# Output of a DFT surrogate for known or invented materials (not first-principles results)

Crystal & Space group & Theory & Atomization energy per atom with SOC [eV atom⁻¹] \\
\hline
Y3Ag5GeRh & P-4m2 & ML-r²SCAN & 4.0 \\